# Properties predicted by machine learning for possibly hypothetical materials

non-crystalline BiZr (atomic ratio Bi:Zr = 84:16)
functional: ML-r2SCAN meta-GGA
remark: a learned potential made the glass; the modulus is about 15% above a fully relaxed glass's
Young's modulus: 33 GPa

Zn0.8125Mg0.1875O/Ga0.6875Al0.3125N on GaN(0001)
functional: ML-HSE06 with spin–orbit coupling
remark: this method failed a lab check
valence-band offset (Mg0.1875Zn0.8125O minus Al0.3125Ga0.6875N): 0.2 eV

Li3MnO3 [P42/mnm, tetragonal], Mn_i center, at the chemical potential limit most favorable to the defect
functional: ML-r²SCAN with HSE06 band edges
remark: further charges may be stable
formation energy with the Fermi level at midgap: 3.2 eV

CaRh2Pt [P4/mmm]
functional: ML-r2SCAN meta-GGA
E_form: -0.3 eV atom⁻¹

K3PtO2 [Pnnm], at 300 K
functional: ML-r2SCAN meta-GGA
lattice thermal conductivity without isotope scattering: 1.3 W m-1 K-1

CrPd5Bi [P4/mmm]
functional: ML-r2SCAN meta-GGA
estimated band-gap energy: 0.0 eV

Al3W3B5 [Cm]
functional: ML-r2SCAN meta-GGA
bulk modulus: 240 GPa

Sc9Ta4Al54Cu2 [P2/c]
functional: ML-r2SCAN meta-GGA
orientation-averaged linear expansion coefficient α(300 K): 11 ppm/°C

Mg15Ir [Pm-3m, cubic]
functional: ML-DFT (PBEsol)
intrinsic resistivity at 300 K: 11 micro-ohm cm

La(111)/fluorite-type BaF2(110)
functional: ML-r²SCAN+rVV10 with HSE06 band edges
n-type SBH: 1.8 eV

BSeS [P-1], at 300 K
functional: ML-r²SCAN+rVV10
lattice thermal conductivity without isotope scattering: 6 W m-1 K-1

a-SiO2/(Y,Pb)O_x/a-HfO2 (Y:Pb = 75:25 in the interlayer)
functional: ML-r2SCAN meta-GGA
remark: a learned potential made the glass; this method failed a lab check; the HfO2 is largely crystalline
V_t shift: -0.56 V